tetragonal Ba2HoMg3In4 (#127) | ML-DFT-r2SCAN | intraband plasma frequency 3.17 eV
NbOsIrZn (F-43m) | ML-DFT-r2SCAN | intraband plasma frequency 1.50 eV
hexagonal TaAlC2 (#194) | ML-DFT-r2SCAN | intraband plasma frequency 2.66 eV
monoclinic WCoPt6 (#12) | ML-DFT-r2SCAN | intraband plasma frequency 3.30 eV
hexagonal Pt4Sb3Ge (#187) | ML-DFT-r2SCAN | intraband plasma frequency 5.82 eV
orthorhombic Pr3NiGa10 (#47) | ML-DFT-r2SCAN | intraband plasma frequency 3.46 eV
cubic YRhPdIn (#216) | ML-DFT-r2SCAN | intraband plasma frequency 5.50 eV
ThSc3Se4 (Cmmm) | ML-r2SCAN+rVV10 | intraband plasma frequency 5.27 eV